Estimated by a model fitted to DFT

Crystal; Functional; Remark; Work of separation W_sep [J m⁻²]
V(110) on a Si-terminated Ti3SiC2(0001) substrate; ML-predicted r²SCAN+rVV10; this method has passed no lab check, and failed one on pairs that react; 4.97
Pnma YScO3(001) on I-42d CuInS2(110); ML-predicted r²SCAN+rVV10; -; 1.17
film of Fm-3m MgO(100) on Immm K2PtS2(011); ML-predicted r²SCAN+rVV10; -; 0.4
film of Cmcm InVO4(010) on Fdd2 PdF4(110); ML-predicted r²SCAN+rVV10; -; 2.12
P42/mnm MoO2(100) on Fm-3m Ir(110); ML-predicted r²SCAN+rVV10; -; 2.78
film of P4/mmm FePt(101) on R-3m Ba2PCl(0001); ML-predicted r²SCAN+rVV10; this method failed a lab check: work of separation; 0.7
Fm-3m Rh2P(110) on Fm-3m TaN(100); ML-predicted r²SCAN+rVV10; -; 2.92
film of P6/mmm NdGa2(0001) on P6_222 NbSi2(0001); ML-predicted r²SCAN+rVV10; -; 3.02
Os(0001) on a NbC(110) substrate; ML-predicted r²SCAN+rVV10; this method has passed no lab check, and failed one on pairs that react; 5.02
film of Pnma NiGe(001) on P4/mmm NbRu(110); ML-predicted r²SCAN+rVV10; -; 3.62
Cmme Pb2OClF(010) on Fm-3m BaO(100); ML-predicted r²SCAN+rVV10; -; 0.33
film of P4/nmm ZrS(001) on P6_3/mmc GaS(0001); ML-predicted r²SCAN+rVV10; this method failed a lab check: work of separation; 0.36
film of I4/mmm TiAl3(101) on P6_3/mmc Zr(0001); ML-predicted r²SCAN+rVV10; -; 3.33
La(001) on a Mo2N(101) substrate; ML-predicted r²SCAN+rVV10; this method has passed no lab check, and failed one on pairs that react; 3.41
film of Fm-3m Ca(100) on F-43m InAs(110); ML-predicted r²SCAN+rVV10; this method failed a lab check: work of separation; 1.66
film of R-3m NiCl2(0001) on P4_2/nmc HfO2(101); ML-predicted r²SCAN+rVV10; -; 0.39
film of P6/mmm TiB2(0001) on I4_1/amd NbBO4(100); ML-predicted r²SCAN+rVV10; this method failed a lab check: work of separation; 3.75
film of I4/mmm WSi2(001) on I4/mmm Ba2SnO4(001); ML-predicted r²SCAN+rVV10; this method failed a lab check: work of separation; 1.14
film of Fm-3m Co2FeAl(111) on I4_1/amd YSi2(001); ML-predicted r²SCAN+rVV10; -; 4.16
film of R-3m PtCoO2(0001) on R-3m YOF(01-12); ML-predicted r²SCAN+rVV10; this method failed a lab check: work of separation; 1.95
Fm-3m Fe3Si(111) on P-6c2 BaTiSi3O9(0001); ML-predicted r²SCAN+rVV10; this method failed a lab check: work of separation; 1.77
Pm-3m TbMg(100) on Fd-3m ZnGa2O4(100); ML-predicted r²SCAN+rVV10; this method failed a lab check: work of separation; 3.96
film of R-3m CdCN2(01-12) on Fd-3m MgSc2S4(110); ML-predicted r²SCAN+rVV10; -; 0.58
film of P6/mmm HfB2(11-20) on Im-3m V(111); ML-predicted r²SCAN+rVV10; -; 5.57